These calculated values have been blurred a little, so none is exact.

Note that the approximate HSE top of the highest hop in which the guest moves for F migration by the vacancy mechanism in HfSiO4 (I41/amd, zircon-type, on O's site, paired with a vacancy of O, charge +1) is about 4.33 eV.
We consider Zn-vacancy-assisted migration of Zn-site Cd in zinc(II) selenide (ZnSe) (-2 charge state), for which the approximate HSE top of the highest hop in which the guest moves is 0.87 eV.
The predicted top of the highest hop in which the guest moves for Au-vacancy-assisted migration of Au-site Sn in gold (Au), using approximate r²SCAN, is 0.77 eV.
The approximate r²SCAN value of the top of the highest hop in which the guest moves for Cl migration by the vacancy mechanism in LiTaO3 (R3c, rhombohedral, on O's site, paired with a vacancy of O, charge +3) (remark: The guest and the vacancy have formal charges of one sign, so they may repel, and be kept together only by the definition) is 1.32 eV.
The approximate r²SCAN number for the top of the highest hop in which the guest moves of Si-vacancy-assisted migration of Si-site B in orthorhombic nickel monosilicide is 0.84 eV.
In the approximate HSE description of F migration by the vacancy mechanism in TiO2 (P42/mnm, rutile, on O's site, paired with a vacancy of O, charge +3) (remark: The guest and the vacancy have formal charges of one sign, so they may repel, and be kept together only by the definition), the top of the highest hop in which the guest moves is 0.70 eV.
Result for Co-vacancy-assisted migration of Co-site Mg in fluorite-type cobalt disilicide, approximate r²SCAN level, top of the highest hop in which the guest moves: 2.57 eV.
For the top of the highest hop in which the guest moves of Te-vacancy-assisted migration of Te-site P in zinc telluride (ZnTe) (-1 charge state), approximate r²SCAN yields 2.1 eV.
For reference, the approximate r²SCAN top of the highest hop in which the guest moves for Zn-vacancy-assisted migration of Zn-site Si in zinc(II) selenide (ZnSe) (neutral) is 2.32 eV.
